Machine-learning estimates, not calculations

A carbon–carbon defect pair (C(O)–C(O)) in cubic scandia (space group #206) was studied in surrogate DFT-HSE06 (remark: shallow levels aren't counted), where its transition level above valence band (+8/+6) equals 0.65 eV. The complex formed by a phosphorus antisite on the indium site and a vanadium interstitial defect in zinc-blende indium(III) phosphide (space group #216) was studied in ML-DFT-HSE06, where its binding energy (positive if they attract) (P_In(0) + vanadium_i(+1) → P_In–vanadium_i(+1)) equals 1.52 eV. Within ML-estimated DFT-HSE06, a niobium–potassium defect pair (Nb(Ga)–K(i)) in cubic gallium(III) phosphide (remark: shallow levels aren't counted) is found to have a transition level below conduction band (+1/0) of 0.51 eV. A calcium–molybdenum defect pair (Ca(Ga)–Mo(Ga)) in β-gallium(III) oxide was studied in estimated DFT-HSE06, where its binding energy (positive if they attract) (Ca_Ga(-1) + Mo_Ga(+1) → Ca_Ga–Mo_Ga(0)) equals 0.53 eV.